Provenance: each value below was estimated by a machine-learned model emulating the named method, and none was calculated or measured. Some random noise has been added.

The ML-estimated HSE06 data give the defect-defect binding energy for the defect formed when the Ga monovacancy captures a single S interstitial in zinc-blende GaSb (remark: all defects neutral) as 1.3 eV.
The ML-estimated HSE06 data give the association energy (energy released on pairing, with all species neutral) for the 1NN complex of the Na interstitial with Ge at a site normally held by In in InGaZnO4 as 0.5 eV.
For Br occupying one O site next to the Au interstitial in MgO (Fm-3m), the neutral-pair binding energy (positive when the pair is more stable than its separate neutral parts) expected from ML-estimated HSE06 is 3.1 eV.
The complex binding energy (sum of the two neutral formation energies minus that of the neutral pair) obtained with ML-estimated HSE06 for a single Ta interstitial directly beside the N-on-Se substitution in bulk 2H-WSe2 is 3.0 eV.
If you need the pairing energy (isolated neutral defects minus neutral pair, positive if bound) for the Ru_Sr substitutional defect next to one Ti atom in an interstitial position in tetragonal SrTiO3, ML-estimated HSE06 gives 4.7 eV.
Applied to the Sb_Te substitutional defect next to the Ni-on-Te substitution in monolayer MoTe2 (remark: all defects neutral), ML-estimated HSE06 gives the defect-defect binding energy as 0.9 eV.
Within ML-estimated HSE06, the neutral-pair binding energy (positive when the pair is more stable than its separate neutral parts) for one Au atom in an interstitial position and substitutional Cd on the Zn site in adjacent positions in the zinc-blende ZnTe lattice comes to 0.4 eV.
At the ML-estimated HSE06 level, the defect-defect binding energy for a single O atom replacing S and a single Mo interstitial in adjacent positions in the ZnS (F-43m) lattice (remark: all defects neutral) is about 1.2 eV.
Using ML-estimated HSE06, we find that the neutral-state binding energy for the O monovacancy in bixbyite In2O3 after capturing interstitial Hf is about 0.0 eV.
